compound, symmetry, method, remark, highest-frequency Γ mode without LO–TO splitting [cm-1]
Mg2MoN4Zn, I-42m, ML-r²SCAN, without LO-TO splitting, 845
CoF6Tl, P-1, ML-r2SCAN+U, without LO-TO splitting, 587
F10K4OTi2, I4/mmm, ML-r2SCAN+rVV10, without LO-TO splitting, 892
O8Pb3SSr2, P2_1/m, ML-r²SCAN, without LO-TO splitting, 979
CaHfLi2Nb2O18W3, P1, ML-r²SCAN, without LO-TO splitting, 959
ErCu4In, R32, ML-r²SCAN, without LO-TO splitting, 241
GaHf6In, P4/mmm, ML-r²SCAN, without LO-TO splitting, 188
C13Fe4O12S4, P-1, ML-r²SCAN, without LO-TO splitting, 2041
Au3AsN4, P-3m1, ML-r²SCAN, without LO-TO splitting, 1248
Na3BiBa2O6, P1, ML-r²SCAN, without LO-TO splitting, 553
Al2Ru3Sn2, R3m, ML-r²SCAN, without LO-TO splitting, 336
O6PbSn2, Pbcn, ML-r2SCANh, without LO-TO splitting, 732